Machine-learning estimates, not calculations

2H-MoS2 [P63/mmc], Nb on Mo's site next to interstitial Fe
functional: ML-predicted HSE06
remark: shallow levels aren't counted
(0/+) CTL above the VBM: 0.84 eV

m-HfO2, pair made of Cu on the Hf site and Lu on the Hf site (CuHf–LuHf)
functional: ML-estimated HSE06
remark: shallow levels aren't counted
(4-/3-) CTL above the VBM: 3.45 eV

rutile SnO2 [P42/mnm], C on O's site next to Ta on Sn's site
functional: ML-estimated HSE06
remark: shallow levels aren't counted
(5+/7+) CTL above the VBM: 0.85 eV

hexagonal La2O3 [P-3m1], Be on La's site next to C on La's site
functional: ML-estimated HSE06
remark: shallow levels aren't counted
(0/+) CTL above the VBM: 1.21 eV